Estimated by a model fitted to DFT

1. rutile GeO2 (space group P42/mnm), Be on Ge's site next to Si on Ge's site: ML-predicted HSE06 pairing energy (positive = bound) for Be(Ge)× + Si(Ge)× → (Be(Ge)-Si(Ge))× 0.33 eV